A fitted model's guesses for real and hypothetical materials

We ran ML-r²SCAN on a neutral Ru vacancy in Y2TiSn2Ru4 (C2/m) (Ru-rich) and found that its energy of formation is 0.6 eV.